compound & space group & system & functional & defect formation energy [eV] \\
\hline
TaB$_3$ & I4/mmm & neutral vacant tantalum site, μ_Ta at the Ta-rich limit & ML-r2SCAN & 1.77 \\
Y$_2$CuTe & Cmcm & neutral vacant copper site, μ_Cu at the Cu-rich limit & ML-r2SCAN+rVV10 & 1.04 \\
SrYAuSe$_3$ & Cmcm & neutral vacant selenium site, μ_Se at the Se-rich limit & ML-r2SCAN+rVV10 & 1.96 \\
MoO$_3$ (molybdic anhydride) & P2$_1$/c & neutral vacant oxygen site, μ_O at the O-rich limit & ML-r2SCAN & 2.72 \\
CaY$_3$Sc$_3$NiO$_{12}$ & P-1 & neutral vacant oxygen site, μ_O at the O-rich limit & ML-r2SCAN+U & 1.98 \\
Y$_6$Ni$_2$N & P2$_1$/c & neutral vacant nitrogen site, μ_N at the N-rich limit & ML-r2SCAN & 3.75 \\
NaCd$_3$ & Fm-3m & neutral vacant sodium site, μ_Na at the Na-rich limit & ML-r2SCAN & 0.47 \\
Cu8AuGa7O16 & P1 & neutral O vacancy, O-rich & ML-r2SCAN & 2.61 \\